{"compound": "CaNi(CO3)2", "space_group": "Pmna", "method": "ML-r2SCAN+U, with HSE06's ε∞", "static dielectric constant": 7}